Estimates, from a fitted model

For each compound: ML-estimated bulk modulus [GPa]; ML-estimated fusion temperature [K]; ML-estimated Debye temperature Θ_D [K]; ML-estimated room-temperature thermal conductivity [W/(cm K)]
LaMn0.53Ga0.47O3: 162 1969 426 0.0298
ScAg3F6: 58 886 209 0.0089
RhBr: 43.6 954 186 0.068
V2Ni: 202 1603 437 0.121
RhIn2Mg4: 62 1007 285 0.290
BiSr3Cl3O3: 41.3 1348 232 0.0116
Ta2SnC: 205 2332 297 0.308
NaNiPO4·H2O: 68 1097 528 0.0284